Neural-network predictions (not first-principles results)

At the ML-r2SCAN level, Sc and Ti on each other's sites in ScTi6Mg2 (space group Immm) (charge: 0) shows a site-exchange energy for two neighboring atoms of 0.01 eV. According to ML-r2SCAN, the calcium tin oxide Ca2SnO4 (space group No. 74) has a static dielectric constant ε0 of 9.3.